Estimates, from a fitted model

Columns: ML-estimated formation enthalpy per atom [eV per atom]; ML-estimated characteristic Debye temperature [K]; ML-estimated melting point [K]
Rb2PdBr4 (P4/mmm) is -1.4 130 740
As1 Gd1 Se1 is -1.6 280 1900
CdClHO4W is -1.7 240 1000
Au2 Bi2 Br18 Cd3 is -0.66 110 540
Ca1 F2 H8 O4 is -1.7 410 560
Rb3LuSe3 is -1.6 150 1200
Au2 F9 Hg1 Pd1 is -1.3 170 640
Zn7Ga3 (P63/mmc) is -0.06 320 550
F1 Ga1 S1 is -1.8 320 1100
Gd1 H4 N1 O8 Se2 is -1.4 290 760
Br1 C1 is 0.10 170 570
Ni2 O5 Te1 is -1.3 510 1800
Au2 S3 is 0.00 160 760
Au2 Cu1 is -0.05 200 1300
SmRu3 is -0.07 220 1800
Gd6 Ge1 Te10 (No. 166) is -1.4 200 1500
Ag2Sb is 0.01 190 860
Pd7Sn2 is -0.51 290 1600
Gd2 Ti1 is -0.07 210 1400
Al1 Li1 S2 is -1.5 420 1500
H5 N3 is -0.06 340 250
F3 Li1 Zn1 is -2.9 460 1000
KPrCl4 is -2.6 210 940
Cd2 Ge1 is 0.01 230 710